# Output of a DFT surrogate for known or invented materials (not first-principles results)

CoS6V3 [P-1]
functional: ML-r2SCAN meta-GGA
average sound velocity: 3.86 km/s

ordered Rb1.5K1.5WO3F3 [R-3]
functional: ML-r2SCAN meta-GGA
average sound velocity: 2.10 km/s

Al20CaFe2 [Fd-3m]
functional: ML-r2SCAN meta-GGA
average sound velocity: 4.77 km/s

AgAsS [Pnma]
functional: ML-r2SCAN meta-GGA
average sound velocity: 1.79 km/s

Hf2O9P2 [C2/m]
functional: ML-r2SCAN meta-GGA
average sound velocity: 3.48 km/s

ordered K0.5Rb0.5Ge3As3 [C2/m]
functional: ML-r2SCAN meta-GGA
average sound velocity: 2.16 km/s

Al2PSe4 [P4/nnc]
functional: ML-r2SCAN+rVV10
average sound velocity: 2.50 km/s

NiZn5 [Cmmm]
functional: ML-r2SCAN meta-GGA
average sound velocity: 2.55 km/s

HfPb2Pt9 [P4/mmm]
functional: ML-r2SCAN meta-GGA
average sound velocity: 1.94 km/s

AsCGd2 [P6_3/mmc]
functional: ML-r2SCAN meta-GGA
average sound velocity: 2.89 km/s

Br4H12Si8 [P2_1/c]
functional: ML-r2SCAN+rVV10
average sound velocity: 1.77 km/s

Bi5Lu4O18Sr2W [C222]
functional: ML-r2SCAN+U
average sound velocity: 2.63 km/s

Y2ZrPt3Ga4 [P-4m2]
functional: ML-r2SCAN meta-GGA
average sound velocity: 1.95 km/s

Cr5GeRh6 [Immm]
functional: ML-r2SCAN meta-GGA
average sound velocity: 3.62 km/s

Ba2ClFO [P4/nmm]
functional: ML-r2SCAN+rVV10
average sound velocity: 2.07 km/s

ScCo4Pt [F-43m]
functional: ML-r2SCAN meta-GGA
average sound velocity: 2.84 km/s